Machine-learning estimates, not calculations

Within ML-predicted r²SCAN+rVV10, Pb(001) on Zr-ended SrZrO3(010) (orthorhombic perovskite structure) (remark: this method failed a lab check: a work of adhesion's change between two substrates) is found to have a work of separation of 0.61 J/m².

NbIr3(100)/Li3NbO4(100) was studied in ML-predicted r²SCAN+rVV10 (remark: this method failed a lab check: work of separation), where its work of separation equals 1.57 J/m².

Ta2B(101)/BaO(100) was studied in ML-predicted r²SCAN+rVV10 (remark: this method failed a lab check: work of separation), where its work of separation equals 2.03 J/m².

P4/mmm SrNb4O6(001) on I-42d MgSiAs2(101) was studied in ML-predicted r²SCAN+rVV10 (remark: this method failed a lab check: work of separation), where its work of separation equals 1.13 J/m².

Within ML-predicted r²SCAN+rVV10, In(001)/Re(0001) is found to have a work of separation of 2.71 J/m².

Within ML-predicted r²SCAN+rVV10, Pnnm CuSe2(001) on Pm-3m YZn(100) is found to have a work of separation of 4.53 J/m².

Li(110)/X1 oxyorthosilicate-structured La2SiO5(100) was studied in ML-predicted r²SCAN+rVV10 (remark: this method failed a lab check: a work of adhesion's change between two substrates), where its work of separation equals 1.04 J/m².

Within ML-predicted r²SCAN+rVV10, K2SnCl6(110)/SnO2(110) is found to have a work of separation of 0.54 J/m².

Within ML-predicted r²SCAN+rVV10, Nb5Se4(110)/Sr(10-10) is found to have a work of separation of 1.43 J/m².

I-42m Ag2ZnSnS4(001) on Pm-3m ScF3(100) was studied in ML-predicted r²SCAN+rVV10, where its work of separation equals 0.3 J/m².

Im-3m W(100) on I4/mmm Pt2Si(100) was studied in ML-predicted r²SCAN+rVV10, where its work of separation equals 4.39 J/m².

Within ML-predicted r²SCAN+rVV10, A15 W(100)/Re(10-11) is found to have a work of separation of 6.44 J/m².

Within ML-predicted r²SCAN+rVV10, K2S(110)/Rh2O3(001) is found to have a work of separation of 1.6 J/m².

Fe3C(010)/Ni3N(0001) was studied in ML-predicted r²SCAN+rVV10, where its work of separation equals 4.7 J/m².

Mo5Si3(110)/Hf2S(10-12) was studied in ML-predicted r²SCAN+rVV10, where its work of separation equals 3.66 J/m².

Within ML-predicted r²SCAN+rVV10, TiIr3(110)/ZnSnP2(110) (remark: this method failed a lab check: work of separation) is found to have a work of separation of 3.93 J/m².

Zr2Si(101)/AuI(001) was studied in ML-predicted r²SCAN+rVV10 (remark: this method failed a lab check: work of separation), where its work of separation equals 1.4 J/m².

Within ML-predicted r²SCAN+rVV10, Al(111)/TiNiSn(100) (remark: this method failed a lab check: work of separation) is found to have a work of separation of 2.56 J/m².

NbGe2(10-10)/Mg2Sn(110) was studied in ML-predicted r²SCAN+rVV10 (remark: this method failed a lab check: work of separation), where its work of separation equals 1.74 J/m².

Fm-3m Cu(100) on Cmcm Gd3NbO7(010) was studied in ML-predicted r²SCAN+rVV10 (remark: this method failed a lab check: work of separation), where its work of separation equals 0.89 J/m².

Within ML-predicted r²SCAN+rVV10, Amm2 BaTiO3(100) on Fm-3m Na2O(111) is found to have a work of separation of 1.25 J/m².

ZrSi2(021)/Tc(10-10) was studied in ML-predicted r²SCAN+rVV10, where its work of separation equals 3.95 J/m².

Ta2Ni(101)/Hf(10-10) was studied in ML-predicted r²SCAN+rVV10, where its work of separation equals 4.47 J/m².

WC(10-11)/LiGa(111) was studied in ML-predicted r²SCAN+rVV10, where its work of separation equals 2.49 J/m².

Within ML-predicted r²SCAN+rVV10, Si2N2O(110)/BeO(0001)A is found to have a work of separation of 2.42 J/m².

Within ML-predicted r²SCAN+rVV10, Pm-3m FeRh(110) on R-3 Mo3Te4(01-12) is found to have a work of separation of 1.21 J/m².

CoSi2(110)/Cu2CdSnTe4(001) was studied in ML-predicted r²SCAN+rVV10 (remark: this method failed a lab check: work of separation), where its work of separation equals 1.19 J/m².

FeNi(101)/Ca4P2O(101) was studied in ML-predicted r²SCAN+rVV10 (remark: this method failed a lab check: work of separation), where its work of separation equals 1.72 J/m².

IrO2(110)/Cu3Au(110) was studied in ML-predicted r²SCAN+rVV10, where its work of separation equals 2.22 J/m².

TiSb2(110)/TaTe2(20-1) was studied in ML-predicted r²SCAN+rVV10, where its work of separation equals 0.68 J/m².

Pnma SrRuO3(010) on I4/m Zr5Te4(110) was studied in ML-predicted r²SCAN+rVV10, where its work of separation equals 2.28 J/m².

TaB(010)/LaCuOS(001) was studied in ML-predicted r²SCAN+rVV10 (remark: this method failed a lab check: work of separation), where its work of separation equals 3.33 J/m².